Machine-learning estimates, not calculations

ML-predicted r²SCAN+rVV10 predicts that the kagome CoSn(0001)/rock-salt GdSb(100) interface has a work of separation (WoS) of 2.2 J m⁻².

ML-predicted r²SCAN+rVV10 predicts that the hexagonal TaB2(10-12)/cubic RbCl(110) interface (remark: this method failed a lab check: work of separation) has a work of separation (WoS) of 1 J m⁻².

ML-predicted r²SCAN+rVV10 gives the tetragonal Sn(110)/cubic Fe3O4(100) interface a work of separation (WoS) of 1 J m⁻².

ML-predicted r²SCAN+rVV10 predicts that the RuO2(100)/Ir(001) interface (remark: this method has passed no lab check, and failed one on pairs that react) has an interfacial cleavage energy of 2.9 J m⁻².

ML-predicted r²SCAN+rVV10 predicts that the cubic BN(110)/rhombohedral LaAlO3(11-20) interface has a work of separation (WoS) of 2 J m⁻².

ML-predicted r²SCAN+rVV10 predicts that the fcc Rh(110)/γ-Sr2GeSe4(010) interface (remark: this method failed a lab check: work of separation) has a work of separation (WoS) of 1.6 J m⁻².

ML-predicted r²SCAN+rVV10 gives the β-NaN3(11-20)/hexagonal InGaO3(0001) interface a work of separation (WoS) of 0.5 J m⁻².

ML-predicted r²SCAN+rVV10 predicts that the tetragonal Nb5Ge3(110)/trigonal Ti2O(0001) interface has a work of separation (WoS) of 4.5 J m⁻².

ML-predicted r²SCAN+rVV10 gives the cubic LiI(110)/orthorhombic LaInO3(100) interface a work of separation (WoS) of 1.1 J m⁻².

ML-predicted r²SCAN+rVV10 gives the α-Ta(110)/trirutile Bi2MgO6(100) interface (remark: this method failed a lab check: work of separation) a work of separation (WoS) of 6.3 J m⁻².

ML-predicted r²SCAN+rVV10 predicts that the cubic HoTl(111)/tetragonal Ir3Si(101) interface has a work of separation (WoS) of 3.9 J m⁻².

ML-predicted r²SCAN+rVV10 predicts that the tetragonal Ti2N(210)/orthorhombic PtGe2(110) interface has a work of separation (WoS) of 3 J m⁻².

ML-predicted r²SCAN+rVV10 predicts that the orthorhombic Zr2Se(100)/tetragonal CoPt(001) interface has a work of separation (WoS) of 3.7 J m⁻².

ML-predicted r²SCAN+rVV10 predicts that the tetragonal Sn(100)/rhombohedral SrCN2(01-12) interface (remark: this method failed a lab check: work of separation) has a work of separation (WoS) of 0.4 J m⁻².

ML-predicted r²SCAN+rVV10 predicts that Ce(001) on ZrSi(111) (FeB structure) (remark: this method has passed no lab check, and failed one on pairs that react) has an interfacial cleavage energy of 2.7 J m⁻².

ML-predicted r²SCAN+rVV10 predicts that the cubic ScSe(100)/chalcopyrite CuInTe2(103) interface (remark: this method failed a lab check: work of separation) has a work of separation (WoS) of 0.9 J m⁻².